At the ML-r²SCAN level, the (001) facet of In2K2O6Ru (space group C2/m, no. 12) shows an ionization potential of 1.21 eV.
According to ML-r2SCAN+rVV10, the (010) facet of AsCdHgI (space group Pmma, no. 51) has an ionization potential of 5.68 eV.